Surrogate-model predictions

ML-predicted r2SCAN+rVV10 run on I41md TaP(101) on I-42m Cu2HgGeS4(103) (remark: this method failed a lab check: work of separation) finished: work of separation = 1.92 J/m²
ML-predicted r2SCAN+rVV10 run on cubic Mg2Sn (110)/cubic MgAl2O4 (110) finished: work of separation = 1.15 J/m²